# Neural-network predictions

Q: What does ML-r²SCAN+rVV10 with HSE06 band edges give for Cmcm Hf3AlN(010) on P2/c ZnWO4(010) (remark: this method failed a lab check)?
A: The n-type Schottky barrier height is 0.27 eV.